# Neural-network predictions for real and hypothetical materials

tetragonal CaZnCl$_4$ [I4$_1$/a, No. 88], calculated at 300 K by ML-DFT (r2SCAN) -> lattice thermal conductivity κ$_L$ 1.23 W/m-K
rhombohedral K$_6$Tl$_3$CoRu$_3$ [R3m, No. 160] by ML-DFT (r2SCAN) -> luminous transmittance T$_{lum}$ for a 10 nm thin film 41.0 %